{"compound": "Ca6N2S3", "space_group": "I4/mmm", "method": "ML-r2SCAN+rVV10", "frequency of the uppermost LO branch as q → 0 [cm-1]": 568}
{"compound": "BaPaMn3B2O10", "space_group": "Pc", "system": "(011) surface", "method": "ML-DFT-r2SCAN", "occupied surface-state level above the bulk VBM [eV]": 0.300}
{"compound": "PtIr2Rh3", "space_group": "P4/mmm", "method": "ML-DFT-r2SCAN", "Θ_D [K]": 424}
{"compound": "Pt4PdLaCa3", "space_group": "C222", "method": "ML-DFT-r2SCAN", "Pugh's ductility index (B/G)": 2.82}